{"compound": "Sn₂CuHf", "space_group": "P4/mmm, #123", "method": "ML-r2SCAN meta-GGA", "mean atomic volume [Å3/atom]": 19.7}
{"compound": "PtTiMg₃", "space_group": "P4/mmm, #123", "method": "ML-r2SCAN meta-GGA", "reflectance at 450 nm [%]": 60.2}
{"compound": "Rh₂Pt₂Mg₄La₉Ba₃", "space_group": "P2₁/c, #14", "method": "ML-r2SCAN meta-GGA", "cohesive energy including spin-orbit coupling [eV per atom]": 3.87}
{"compound": "Rh₄MgLa₂P₃", "space_group": "P4̄m2, #115", "method": "ML-r2SCAN meta-GGA", "wavelength of the reflectance dip [nm]": 617}
{"compound": "silver(100)/Cr₅B₃(101), fit 3", "method": "ML-r²SCAN+rVV10", "contact potential difference [eV]": -0.53}
{"compound": "Y2GaFe", "space_group": "Cmcm", "method": "ML-r²SCAN+rVV10", "reflectance at 633 nm [%]": 51.0}
{"compound": "amorphous As28Se43S29", "method": "ML-r²SCAN+rVV10", "remark": "a learned potential made the glass", "bond length averaged over all bonds [Å]": 2.338}
{"compound": "RhCrLaO₆", "space_group": "C2, #5", "method": "ML-r²SCAN+U", "hole effective mass along the c axis [m_e]": 4.7}
{"compound": "Sc₄NiS₈", "space_group": "C2/m, #12", "method": "ML-r2SCAN meta-GGA", "zero-point energy correction [meV per atom]": 41.9}
{"compound": "TaTi₃O₁₃P₃", "space_group": "P2₁/m, #11", "method": "ML-r²SCAN+U", "density of states effective mass of holes [m_e]": 10.0}
{"compound": "K2Ce3TlAg6Br8Cl4", "space_group": "Cmmm", "method": "ML-r²SCAN+rVV10 shifted to the HSE06 gap", "index of refraction at 589 nm": 1.96}
{"compound": "Y₃La₄CaS₈", "space_group": "R3̄m, #166", "method": "ML-r2SCAN meta-GGA", "longitudinal elastic wave velocity (vl) [km s⁻¹]": 5.46}
{"compound": "Sn₂IrAu₆", "space_group": "P6̄2m, #189", "method": "ML-r2SCAN meta-GGA", "DOS at the Fermi level [per eV per atom]": 0.319}
{"compound": "SnV₇As₇P", "space_group": "P3m1, #156", "method": "ML-r2SCAN meta-GGA", "σ_abs/V for a small spherical nanoparticle in water at λ = 700–1350 nm [μm²/μm³]": 4.59}
{"compound": "AlRh₅Mg₂Si₂", "space_group": "P4/mbm, #127", "method": "ML-r2SCAN meta-GGA", "rms electron group velocity at EF [×10⁵ m/s]": 4.73}
{"compound": "Pb₂Cd₂Rb₃Na", "space_group": "Pm, #6", "method": "ML-r2SCAN meta-GGA", "valence-band separation Ev1 − Ev2 [eV]": 0.361}
{"compound": "Zr5RuCu4", "space_group": "P4/mmm", "method": "ML-r2SCAN meta-GGA", "cohesive energy [eV per atom]": 5.29}
{"compound": "aluminum nitride–In₀.₃₁₂₅Al₀.₃₁₂₅Ga₀.₃₇₅N heterointerface, pseudomorphic on GaN(0001)", "method": "ML-HSE06 + SOC", "estimated energy gap of In₀.₃₁₂₅Al₀.₃₁₂₅Ga₀.₃₇₅N [eV]": 2.60}
{"compound": "PbAuCa", "space_group": "P6̄2m, #189", "method": "ML-r2SCAN meta-GGA", "σ_abs/V for a small spherical nanoparticle in water at λ = 700–1350 nm [μm²/μm³]": 3.71}
{"compound": "Cu(C₄H₄N₂)(OCN)", "space_group": "P2₁, #4", "method": "ML-r²SCAN+rVV10", "valence-band separation Ev1 − Ev2 [eV]": 0.028}
{"compound": "ZnPt₆Mg₅", "space_group": "Immm, #71", "method": "ML-r2SCAN meta-GGA", "reflectance at 450 nm [%]": 56.8}
{"compound": "Ta₂K₃O₇", "space_group": "I4/mmm, #139", "system": "(103)-oriented surface", "method": "ML-r2SCAN meta-GGA", "tensile surface stress τ averaged over in-plane directions [N/m]": 0.40}
{"compound": "BaPdInSn2", "space_group": "I4mm", "method": "ML-r2SCAN meta-GGA", "ρλ along the worst axis [×10⁻¹⁶ Ω m²]": 24.8}
{"compound": "Pm-3n V3Sb(100) on P2/c InTaO4(010)", "method": "ML-r²SCAN+rVV10 with HSE06 band edges", "remark": "this method failed a lab check", "Schottky barrier Φp [eV]": 4.26}